Wherever a method is named below, the value is a machine-learned estimate of what it would give, not a calculation or measurement. Some random noise has been added.

If ML-HSE06 is used for P substituting for Sn and the C_i defect side by side in rutile SnO2, the resulting binding energy (neutral pair relative to its separate neutral parts, positive if bound) is 3.9 eV.
According to ML-HSE06, the neutral binding energy (referenced to the two isolated neutral defects, positive if pairing is favoured) for substitutional Ca on the Ga site and the Si_Ga substitutional defect on neighbouring sites in InGaAs2 (P-4m2) equals 1.6 eV.
For the defect-pair binding energy (all species neutral, positive for attraction) for substitutional P on the Zr site and the Fe_Zr substitutional defect side by side in ZrO2 (P21/c), the ML-HSE06 value is 5.03 eV.
Next is a single Cl atom replacing O in the first coordination shell of an interstitial N atom in Al2O3 (R-3c), where ML-HSE06 puts the pairing energy (isolated neutral defects minus neutral pair, positive if bound) at 3.4 eV.
For the O vacancy and the Ba-on-Zr substitution in adjacent positions in the ZrSiO4 (I41/amd) lattice, the pair stabilization energy (energy saved by combining two neutral defects into a neutral complex) expected from ML-HSE06 is about 7.6 eV.
With exchange and correlation described by ML-HSE06, the defect-defect binding energy for hexagonal La2O3 containing one Au atom in an interstitial position and an extra F atom between lattice sites as nearest neighbours (remark: all defects neutral) is 2.2 eV.
Here the neutral complex binding energy for Zn substituting for B and Co at an interstitial site side by side in BN (P63/mmc) is given by ML-HSE06 as 4.8 eV.
Method: ML-HSE06; property: pairwise binding energy; structure: the nearest-neighbour configuration of substitutional La on the Mo site and Ta substituting for Mo in monolayer MoSe2 (remark: all defects neutral); value: 0.8 eV.
As for a complex of a vacancy left by a missing Cu atom and a single Hf atom replacing Cu at nearest-neighbour separation in cuprite Cu2O, the neutral binding energy (referenced to the two isolated neutral defects, positive if pairing is favoured) with ML-HSE06 comes out at about 3.9 eV.
ML-HSE06 puts the binding energy for O at a site normally held by N directly beside Pt at a site normally held by Al in wurtzite AlN (remark: all defects neutral) at 2.1 eV.
Checked the ML-HSE06 pairwise binding energy for an extra Hf atom between lattice sites in the first coordination shell of a single S atom replacing N in bulk hexagonal BN (remark: all defects neutral) and got 1.33 eV.
Our ML-HSE06 estimate of the pair binding energy (energy of the isolated neutral defects minus that of the neutral pair) for WSe2 (P63/mmc) containing Co substituting for W and interstitial Mo as nearest neighbours is 3.75 eV.
Method: ML-HSE06; property: pairwise binding energy; structure: the first-neighbour pair formed by a single Ge atom replacing Si and the Sc_i defect in HfSiO4 (I41/amd) (remark: all defects neutral); value: 1.3 eV.
